Estimated by a model fitted to DFT

crystal & case & method & remark & transition level above valence band (+3/+1) [eV] \\
\hline
polar orthorhombic HfO2 & Ca at a Hf site paired with P replacing an O atom & estimated HSE06 & shallow levels aren't counted & 2.45 \\